Estimates, from a fitted model

ML-estimated thermal conductivity [W/(m K)]:
Sb<sub>2</sub>BrOF<sub>11</sub>: 1.00
RbNHO3Cl: 0.96
CeTiO4: 5.4
NaCsI2: 0.63
AgBSe<sub>2</sub>: 1.03
CuCo0.49Sn1.51S4: 1.00
Ba3Bi4S9: 0.69
I<sub>2</sub>O<sub>2</sub>(Se<sub>2</sub>O<sub>5</sub>)(SeO<sub>3</sub>)<sub>2</sub>: 1.33
La3FeO6: 3.03
Cd<sub>0.26</sub>Mn<sub>0.74</sub>Te (F-43m): 2.18
Nb1.12Co0.49Ir0.49Sb0.9: 4.15
CoSi0.5Ge0.5: 4.48
Sr2HoNbO6 (Fm-3m): 2.57
Li3RbSnO4: 2.19
IF: 1.21
BiTe<sub>2</sub>: 1.91